At the ML-r2SCAN+rVV10 with HSE06 band edges level, a NaCl-type InTe(100)/monoclinic ZnAs₂(100) Schottky contact (remark: this method failed a lab check) shows an electron barrier of 0.66 eV.